A fitted model's guesses for known or invented materials

ML-HSE06 predicts that TbGd₃I₆ (space group C2/m, #12) (remark: 4f levels left out) has an estimated energy gap of 0.7 eV. ML-HSE06 gives Cs₂RbLaCl₆ (space group C2/m, #12) an estimated energy gap of 6.6 eV. ML-HSE06 predicts that ordered Mg₀.₂Zn₀.₆Cd₀.₂Se (space group I4̄2m, #121) has an estimated energy gap of 2.4 eV. ML-HSE06 predicts that K₂PbBi₂O₆ (space group C2/m, #12) has an estimated energy gap of 2.4 eV. ML-HSE06 predicts that Cs9Zn6GaSn2P11Rh (space group P-1) has an estimated energy gap of 1.2 eV. ML-HSE06 gives Ba₆AsS₄ (space group P3̄1m, #162) an estimated energy gap of 0.0 eV. ML-HSE06 predicts that RbGeON (space group Pca21) has an estimated energy gap of 4.2 eV. ML-HSE06 gives Mg₅Al₆O₁₄ (space group Cmc2₁, #36) an estimated energy gap of 5.8 eV. ML-HSE06 gives ordered MgGa₁.₅Al₀.₅O₄ (space group R3̄m, #166) an estimated energy gap of 5.4 eV. ML-HSE06 predicts that K6Pu2Th6Cr6O37 (space group I4mm) has an estimated energy gap of 2.7 eV. ML-DD-RSH-CAM with spin-orbit coupling gives Ag2CdSiSeS3 (space group Cm) an estimated energy gap of 2.4 eV. ML-HSE06 predicts that Na₂TlCl₃ (space group Pmc2₁, #26) has an estimated energy gap of 4.2 eV.